Surrogate-model predictions

ML-r2SCAN+rVV10 run on P63/mmc AuSn(0001) on Pm-3m TiTc(111) finished: separation work = 4.37 J m-2
ML-r2SCAN+rVV10 run on orthorhombic Ni3B(001)/trigonal MgBr2(0001) (remark: this method failed a lab check: work of separation) finished: separation work = 0.37 J m-2
ML-r2SCAN+rVV10 run on orthorhombic Rb2PtS2(011)/rhombohedral NaLuS2(10-14) finished: separation work = 0.38 J m-2
ML-r2SCAN+rVV10 run on monoclinic Pt3Si(110)/hexagonal Cd(0001) finished: separation work = 2.22 J m-2
ML-r2SCAN+rVV10 run on face-centered cubic Au(110)/hexagonal Ru(10-10) finished: separation work = 3.2 J m-2
ML-r2SCAN+rVV10 run on tetragonal Ti5Te4(110)/cubic LuMg(100) finished: separation work = 1.69 J m-2
ML-r2SCAN+rVV10 run on Ce(111)/matlockite-type BiOCl(001) (remark: this method failed a lab check: a work of adhesion's change between two substrates) finished: ideal work of separation (W_sep) = 1.02 J m-2
ML-r2SCAN+rVV10 run on tetragonal Nb5Si3(110)/cubic NbRuSb(110) (remark: this method failed a lab check: work of separation) finished: separation work = 3.32 J m-2